Estimates, from a fitted model

Columns: ML-estimated band gap [eV]; ML-estimated melting point [K]; ML-estimated total thermal conductivity [W/(m K)]; ML-estimated compression modulus [gigapascals]
tetragonal RbCaAs [P4/nmm], 1.4 1327 1.7 25.2
NaY3Mg4O9, 6.2 2129 3.1 136
RbAlTe2, 2.6 1065 1.1 16.4
Ti0.99Sb0.01O2, 3.2 2071 7.2 210
RbGd(TeO3)2, 3.6 1258 1.2 39.9
GaLa0.04B0.96O3, 5.9 1530 9 187
CuHgSeI, 1.7 864 0.65 32.8
KCuSn0.9Ge0.1Se3, 1.3 894 0.69 24.9
Cs2MgSn3Te8, 1.1 839 0.44 14.7
Cs2HClO, 5.0 638 0.61 16.0
Nd2Te1.2Se1.8, 1.5 1814 1.6 55
LaSeCl, 2.6 1585 1.4 62
RbAlSe2, 3.5 1130 1.2 19.1
GeS0.96Se0.04, 1.6 890 1.8 36.2
Ta2PtS6, 0.74 1594 15 54
InSb2CuS6, 1.3 858 1.0 38.2
B0.7P0.3, 2.6 2105 63 157
Zr0.4In0.6Fe0.17Se2, 1.1 1227 1.3 35.5
Ge0.75Si0.25C, 2.7 2000 140 200
orthorhombic GaSiAgS4 [Fdd2], 3.4 1100 0.8 43.9
DyCe2SbO8, 2.9 2117 3.9 168
InP0.15As0.85, 0.50 1158 10 60
Ba2Sb2Se3O2, 1.7 1163 0.9 35.5
NaLiAs2S4, 2.1 695 1.3 23.6
Si2As, 1.0 1315 26 55
cubic TiLa12SO19 [I23], 4.2 2142 2.1 115
GdSeClO4, 4.8 1146 2.3 50
Rb2Se4H7CO13, 4.8 578 1.0 20.2
Ba5.6Ca1.4Ru6O19, 0.28 1693 1.5 137
CdSe0.96S0.04, 1.7 1476 4.8 53
Ge0.1Pd0.9Se2Cl6, 1.9 437 1.4 11.1
Mg0.67Mn0.33GeN2, 3.1 1672 10 158